Crystal & Space group & Case & Functional & Remark & Result \\
\hline
Pd impurity in Mo at T = 600 K & - & - & ML-r2SCAN & - & grain boundary segregation free energy -1.17 eV \\
NaTiV$_2$O$_7$ & P2$_1$/c & - & ML-r²SCAN+U & - & estimated bandgap energy 0.75 eV \\
Mg$_3$NbFePb$_2$N & Cmm2 & - & ML-HSE06 & - & estimated bandgap energy 0.00 eV \\
LaAl$_9$Fe$_5$Co$_3$Ni$_4$ & P-42m & - & ML-r2SCAN & - & ω$_p$ 3.09 eV \\
TiZn$_3$/BeTe(110) & - & - & ML-r²SCAN with HSE06 band edges & this method failed a lab check & Φ$_{Bn}$ 1.69 eV \\
Cu$_2$CdGeTe$_2$Se$_2$ & C2 & interstitial H atom & an ML model of the study of a defect (r²SCAN+rVV10, against HSE06's band edges) & further charges may be stable & defect formation enthalpy at mid-gap E$_F$ under the growth conditions most favourable to the defect 1.67 eV \\
BaMo$_4$O$_8$(PO$_4$)$_2$ & I-42m & F on the O site & ML-r²SCAN with HSE06 band edges & further charges may be stable & (0/−) level relative to the valence band maximum 2.43 eV \\
NaZnVO4 & C2 & interstitial O & ML-HSE06 & further charges may be stable & (+/0) level relative to the valence band maximum 1.07 eV \\
amorphous 71.5SnO$_2$–11.7Ta$_2$O$_5$–16.8GeO$_2$ (mol%) & - & - & ML-r²SCAN+rVV10 & a learned potential made the glass & gravimetric density 6.54 g/cm³ \\
Ga$_6$TiTe$_5$ & C2/m & - & ML-r²SCAN+rVV10 & - & E$_f$ -0.27 eV atom⁻¹ \\
Cd$_{47}$Cr$_{15}$Sn$_2$N$_{64}$ & Cm & - & ML-HSE06 & - & estimated bandgap energy 1.45 eV \\
FeRh$_2$Cd(110) surface & P4/mmm & - & ML-r2SCAN & - & WF 4.51 eV \\